Output of a DFT surrogate for known or invented materials.

compound, space group, functional, resistivity at 300 K [μΩ cm]
BaNb2Ni4Rh5, No. 2, ML-r²SCAN, 60
Dy3GaSn4, No. 174, ML-r²SCAN, 32.3
C2SbSc4, No. 63, ML-r²SCAN, 65
CGeTi2, No. 194, ML-r²SCAN, 17.1
BaPtSi3, No. 115, ML-PBEsol + SOC, 28.1
Rh7Sc4Si6, No. 229, ML-PBEsol + SOC, 52
GaHfPdRu, No. 119, ML-r²SCAN, 13.2
N12O2Sc6SnTi3, No. 164, ML-PBEsol + SOC, 58
NdAgZn2, Pnma, ML-r²SCAN, 76
Ca2Sn3Y, No. 148, ML-r²SCAN, 82
Mg16Pt9, No. 216, ML-r²SCAN, 30.4
PbTe3, P4/mmm, ML-GGA-PBEsol, 25.0
Ba2LaPa6Rh3Sn3, No. 164, ML-r²SCAN, 154
MoAl5, P6322, ML-r²SCAN, 11.1
CaIn2NaS4, No. 47, ML-r²SCAN, 53
InNi5Zn4, No. 123, ML-r²SCAN, 6.8